Compound, Space group, Case, Theory, Remark, Result
In0.3125Ga0.6875Sb–GaAs0.3125Sb0.6875 heterointerface on a (001) In0.125Al0.875Sb substrate, -, -, ML-HSE06+SOC, this method failed a lab check, hole barrier from the first layer into the second -0.01 eV
YCu2Ga, Fm-3m, "Cu and Ga on each other's sites, charge: 0", ML-r2SCAN, -, energy to exchange two nearby atoms 0.85 eV
Ca5La2Rh (201) surface, C2/m, -, ML-r2SCAN, -, surface energy 0.51 J/m²
In8SiGe3Te15S5, P-1, -, ML-r2SCAN+rVV10, -, hole mass 1.37 m_e
Ga(010) on WB(110) (α-MoB structure), -, -, ML-r2SCAN+rVV10, this method failed a lab check, work of separation 2.43 J/m²
GaAs0.3125P0.6875/In0.125Ga0.875As0.6875P0.3125 on GaAs(001), -, -, ML-HSE06+SOC, this method failed a lab check, hole barrier from the first layer into the second -0.08 eV
SrTa2N4, Cc, -, ML-r2SCAN, -, electronic permittivity 5.24
LiSr6Sn22, Fm-3m, -, ML-r2SCAN, -, formation energy -0.33 eV per atom
Ag3PO4 (100) with a MgBr2 (0001) overlayer, -, -, ML-r2SCAN+rVV10, this method failed a lab check, work of separation 0.34 J/m²
Ca6CBrO7F10, I222, -, ML-r2SCAN+rVV10, -, bulk modulus 76 GPa
ZnO (000-1) covered by V, -, -, ML-r2SCAN, -, interface energy -2.80 J/m²
GdBe3As3, R-3, -, ML-r2SCAN, -, bulk modulus 75 GPa